formula	symmetry	functional	remark	highest phonon wavenumber at q = 0 (without LO–TO splitting) [cm^-1]
RuMnO3	R-3	ML-r2SCAN+U	without LO-TO splitting	627